At the ML-r²SCAN level, SrCrPd7Au4 (space group Pmma) shows a calculated density of 12.4 g/cm³.